Learned estimates of DFT results for possibly hypothetical materials (not simulated directly):

[ML-DFT-r2SCAN] Ni₆Rh₆Sr [Immm, no. 71]: largest atomic moment = 0.99 μB
[ML-DFT-r2SCAN] Ga₃Ir₂Ba [C2/m, no. 12]: interband ε2 (0.5 eV) = 64